Surrogate-model predictions

{"formula": "Sb(0001) on Nb2C(01−12) (anti-CdI2 structure)", "xc": "ML-estimated r²SCAN+rVV10", "remark": "this method has passed no lab check, and failed one on pairs that react", "work of interfacial separation per unit area [J m⁻²]": 2.16}
{"formula": "XeIF7(001)/Rb2PbCl6(100) interface", "xc": "ML-estimated r²SCAN+rVV10", "interface separation energy [J m⁻²]": 0.17}
{"formula": "Fd-3m LaRh2(100) on I41md TaP(001)", "xc": "ML-estimated r²SCAN+rVV10", "interface separation energy [J m⁻²]": 4.01}
{"formula": "ilmenite-type CaSnO3(0001)/BaPdS2(110) interface", "xc": "ML-estimated r²SCAN+rVV10", "interface separation energy [J m⁻²]": 0.72}
{"formula": "Pt2Si(100)/Ti3InN(111) interface", "xc": "ML-estimated r²SCAN+rVV10", "interface separation energy [J m⁻²]": 3.7}
{"formula": "Fm-3m Ni(100) on Pn-3m SiC2N4(100)", "xc": "ML-estimated r²SCAN+rVV10", "remark": "this method failed a lab check: work of separation", "interface separation energy [J m⁻²]": 1.75}
{"formula": "TmIn3(111)/Ta(100) interface", "xc": "ML-estimated r²SCAN+rVV10", "interface separation energy [J m⁻²]": 2.84}
{"formula": "Ta2B(001)/BaNb4O6(100) interface", "xc": "ML-estimated r²SCAN+rVV10", "interface separation energy [J m⁻²]": 4.34}
{"formula": "Hf(10-10)/Ag2SO4(111) interface", "xc": "ML-estimated r²SCAN+rVV10", "remark": "this method failed a lab check: work of separation", "interface separation energy [J m⁻²]": 3.14}
{"formula": "I4/mcm Ta2B(001) on P63/mmc SrCuAs(10-10)", "xc": "ML-estimated r²SCAN+rVV10", "remark": "this method failed a lab check: work of separation", "interface separation energy [J m⁻²]": 2.37}
{"formula": "Pd(111)/BaO(100) interface", "xc": "ML-estimated r²SCAN+rVV10", "remark": "this method failed a lab check: work of separation", "interface separation energy [J m⁻²]": 1.08}
{"formula": "Nb(111)/Na2HgO2(110) interface", "xc": "ML-estimated r²SCAN+rVV10", "remark": "this method failed a lab check: work of separation", "interface separation energy [J m⁻²]": 3.56}
{"formula": "MgRh2O4(110)/rhombohedral CuAlO2(01-12) interface", "xc": "ML-estimated r²SCAN+rVV10", "interface separation energy [J m⁻²]": 1.5}
{"formula": "I4/mmm La2BiO2(101) on Pm-3m RuAl(111)", "xc": "ML-estimated r²SCAN+rVV10", "interface separation energy [J m⁻²]": 2.67}
{"formula": "MoB2(10-14)/V3Si(110) interface", "xc": "ML-estimated r²SCAN+rVV10", "interface separation energy [J m⁻²]": 4.96}
{"formula": "Th(111)/PbS(100) interface", "xc": "ML-estimated r²SCAN+rVV10", "remark": "this method failed a lab check: work of separation", "interface separation energy [J m⁻²]": 2.05}
{"formula": "LaZn5(11-21)/Li(110) interface", "xc": "ML-estimated r²SCAN+rVV10", "interface separation energy [J m⁻²]": 1.66}
{"formula": "LiPb(01-12)/ZnO(11-20) interface", "xc": "ML-estimated r²SCAN+rVV10", "remark": "this method failed a lab check: work of separation", "interface separation energy [J m⁻²]": 1.02}
{"formula": "Sn(101)/CdBr2(0001) [4H polytype] interface", "xc": "ML-estimated r²SCAN+rVV10", "remark": "this method failed a lab check: work of separation", "interface separation energy [J m⁻²]": 0.27}
{"formula": "Pm(0001)/ScB12(100) interface", "xc": "ML-estimated r²SCAN+rVV10", "interface separation energy [J m⁻²]": 3.51}
{"formula": "Na(110) deposited on Sr-terminated SrZrO3(010)", "xc": "ML-estimated r²SCAN+rVV10", "remark": "this method failed a lab check: a work of adhesion's change between two substrates", "work of interfacial separation per unit area [J m⁻²]": 0.51}
{"formula": "Mo2GaC(0001)/SrAg5(0001) interface", "xc": "ML-estimated r²SCAN+rVV10", "interface separation energy [J m⁻²]": 2.88}
{"formula": "MnIr(112)/Sb2S3(100) interface", "xc": "ML-estimated r²SCAN+rVV10", "remark": "this method failed a lab check: work of separation", "interface separation energy [J m⁻²]": 1.98}
{"formula": "FeNi(101)/Hf(10-10) interface", "xc": "ML-estimated r²SCAN+rVV10", "interface separation energy [J m⁻²]": 4.03}